Surrogate-model predictions for known or invented materials

Hf3Al (P4/mmm) / ML-r²SCAN / unscreened plasma energy of free electrons: 3.76 eV
BaPtZrGa (R3m) / ML-r²SCAN / unscreened plasma energy of free electrons: 2.78 eV
HfBrPd4Al2 (P-6m2) / ML-r²SCAN / unscreened plasma energy of free electrons: 3.92 eV
Ni3Sb (Pm-3m) / ML-r²SCAN / unscreened plasma energy of free electrons: 4.47 eV
HfNSe (Pmmn) / ML-r2SCAN+rVV10 / unscreened plasma energy of free electrons: 4.45 eV
K5Ba10F3 (Pmmn) / ML-r²SCAN / unscreened plasma energy of free electrons: 1.46 eV
SrIn2GeN (P4/mmm) / ML-r²SCAN / unscreened plasma energy of free electrons: 4.44 eV
TaZnRu6Rh2 (C2/m) / ML-r²SCAN / unscreened plasma energy of free electrons: 3.94 eV